{"compound": "Pd9SnSe2", "space_group": "No. 123", "method": "ML-r²SCAN", "permittivity at 633 nm (ε1)": -6}
{"compound": "Ti2Zn3Ni4", "space_group": "No. 12", "method": "ML-r²SCAN", "permittivity at 633 nm (ε1)": 7}
{"compound": "Nb3GaN", "space_group": "No. 12", "method": "ML-r²SCAN", "permittivity at 633 nm (ε1)": 3}
{"compound": "Ti4Sn2Pd4Rh", "space_group": "No. 200", "method": "ML-r²SCAN", "permittivity at 633 nm (ε1)": 3}